Machine-learning estimates, not calculations

compound & case & method & migration barrier [eV] \\
\hline
3C-silicon carbide & interstitial tantalum diffusion, charge state +5 & ML-estimated DFT (r2SCAN) & 3.15 \\
monoclinic zirconia & interstitial sodium diffusion, charge state +1 & surrogate DFT (r2SCAN) & 2.36 \\
cuprite cuprous oxide & interstitial beryllium diffusion, charge state +2 & ML-estimated DFT (r2SCAN) & 0.64 \\
zinc-blende boron arsenide & interstitial chromium diffusion, charge state 0 & ML-predicted DFT (r2SCAN) & 2.26 \\